Predictions of a model fitted to DFT for possibly hypothetical materials (not first-principles results).

compound & symmetry & case & theory & remark & result \\
\hline
KZnInTe3 & Cm & K vacancy & ML-HSE06 hybrid DFT & further charges may be stable & transition level above valence band (0/-1) 0.09 eV \\
CuMnO$_6$Ta & P4$_2$nm & (100) face & ML-r2SCAN meta-GGA & - & ionization potential 7.34 eV \\
SiO$_2$/HfO$_2$ (amorphous, oxide dipole layer with Nb/P = 50/50) & - & - & ML-r2SCAN meta-GGA & a learned potential made the glass; this method failed a lab check; the HfO2 is largely crystalline & threshold shift -0.383 V \\
cubic C(100) on a tetragonal In$_2$S$_3$(001) substrate & - & - & ML-r²SCAN+rVV10 with HSE06 band edges & - & valence offset (film less substrate) 0.54 eV \\
C$_8$H$_5$NO$_6$ & C2/c & - & ML-r2SCAN meta-GGA & without LO-TO splitting & top optical phonon 3353 cm⁻¹ \\
GaTi$_2$Zr & P4/mmm & - & ML-r2SCAN meta-GGA & - & plasma frequency 2.68 eV \\
Fm-3m SrO(100) on P-3m1 SnS2(0001), fit 2 & - & - & ML-r²SCAN+rVV10 with HSE06 band edges & - & valence offset (film less substrate) 1.21 eV \\
CaSe$_2$Sn & I4$_1$/amd & - & ML-r2SCAN meta-GGA & - & shear modulus 30.6 GPa \\
HfSb2O4S & P4/mmm & (111) surface, from the bulk band edges & ML-r2SCAN meta-GGA & - & ionization potential 4.85 eV \\
Cl$_7$Fe$_2$K$_2$ & Imma & (211) face & ML-r²SCAN+U & - & surface energy 0.16 J/m² \\
amorphous tungsten-molybdenum-boron (55 at.% W, 35 at.% Mo and 10 at.% B) & - & - & ML-r2SCAN meta-GGA & a learned potential made the glass & density 14.91 g/cm³ \\
non-crystalline W$_{12.7}$Ge$_{6.2}$Si$_{6.2}$Zn$_{5.9}$O$_{68.9}$ & - & - & ML-r2SCAN meta-GGA & a learned potential made the glass & static dielectric constant 7.8 \\